Estimates, from a fitted model

For each compound: ML-estimated melting point T_m [kelvin]; ML-estimated bulk modulus B [gigapascals]; ML-estimated shear modulus [GPa]
LuNi [Pnma] = 1439, 90, 30.7
SbIr = 1806, 170, 67
Al11B [I4_1/amd, No. 141] = 892, 80, 38.2
BaCdCO3F2 [P6_3/m, No. 176] = 1247, 60, 27.7
LaIn = 1456, 49, 20.9
AsBr3O = 334, 10, 5.9
Rb3MnF5 = 1025, 38, 17.0
B23N6 = 2209, 210, 208